Approximate values: calculated results with some random noise added.

When the W Σ11(332) grain boundary with O at interstitial site 3 is treated with approximate r²SCAN (Ansatz, on a learned potential's structure, mesh ang: 32), the segregation energy per defect is about -3.29 eV.
Turning to v_{O}-mediated Cl_{O} diffusion in rutile GeO2 (No. 136, q = +3) (remark: The guest and the vacancy have formal charges of one sign, so they may repel, and be kept together only by the definition), the approximate r2SCAN maximum saddle-point energy of jumps in which the solute moves amounts to 0.8 eV.
Turning to migration of the arsenic interstitial in rutile GeO2 (No. 136, q = +5), the approximate HSE06 migration barrier along [1 0 0] amounts to 1.19 eV.
We consider PtTe2 on MoS2 (remark: this method failed a lab check: barrier for holes), for which the approximate r²SCAN+rVV10 with HSE06 band edges valence band offset (MoS2 relative to PtTe2) is about -1.8 eV.
In the approximate r2SCAN description of the Mn-for-Al or Mn-for-Ga substitution at the heterointerface of AlN on (0001)-oriented GaN (areal density 2.85 × 10¹⁴ cm⁻²) (remark: a nearly equal site gives another shift), the site energy when replacing aluminum in the interior of AlN, with the main interface site taken as zero is -0.09 eV.
In the case of v_{Cu}-mediated Cr_{Cu} diffusion in fcc Cu (No. 225), the solute–vacancy binding energy E_b (E_b > 0 for attraction) from approximate r2SCAN is about 0.06 eV.
What does approximate r2SCAN give for the interfacial interstitial energy relative to the main interface site of interstitial F at the Si0.75Ge0.25/Si(001) interface (areal density 1.69 × 10¹⁴ cm⁻²) (remark: the alloy is an ordered stand-in)? 0.02 eV.
For the β-(AlxGa1−x)2O3 (x = 0.125)–β-Al0.5In0.25Ga1.25O3 heterointerface, coherently strained to (−201)-oriented β-Al0.5In0.25Ga1.25O3, approximate dielectric-dependent hybrid+SOC gives the conduction band offset (β-Al0.5In0.25Ga1.25O3 relative to β-Al0.25Ga1.75O3) as 0.23 eV.
